Estimated by a model fitted to DFT

Crystal  Method  Remark  Work of separation (WoS) [J m⁻²]
ZrO2(110) (polar orthorhombic hafnia structure)–La(111) interface  surrogate r²SCAN+rVV10  this method failed a lab check: a work of adhesion's change between two substrates  1.8